film of orthorhombic Sr3Sn2O7(100) on tetragonal Cu2ZnGeSe4(001) / ML-r2SCAN+rVV10 with HSE06 band edges / valence offset (film less substrate): -1.97 eV
film of cubic AlAs(110) on cubic NaCl(110), lattice match 2 / ML-r2SCAN+rVV10 with HSE06 band edges / valence offset (film less substrate): 4.02 eV